These calculated values have been blurred a little, so none is exact

approximate HSE06 run on monoclinic HfO2 [P21/c], complex of Al at a Hf site and Ta in place of one Hf atom finished: energy released by the reaction Al_Hf(-1) + Ta_Hf(-1) → Al_Hf–Ta_Hf(-2) = -0.25 eV
approximate HSE06 run on 4H-SiC, P at a site normally held by C immediately neighbouring an empty Si lattice site (remark: P_C–v_Si(0) can rearrange into a lower defect; P_C–v_Si can rearrange into a lower defect; v_Si can rearrange into a lower defect) finished: binding energy (positive if they attract) (P_C(+1) + v_Si(-1) → P_C–v_Si(0)) = 2.65 eV
approximate HSE06 run on wurtzite GaN, nearest-neighbour pair of the Al_Ga substitutional defect and one Sc atom in place of a host Ga atom finished: neutral complex dissociation energy = -0.29 eV
approximate HSE06 run on zincite (ZnO), Cl substituting for O in the first coordination shell of S on the O sublattice finished: binding energy of the complex formed via Cl_O(+1) + S_O(0) → Cl_O–S_O(+1) = -0.27 eV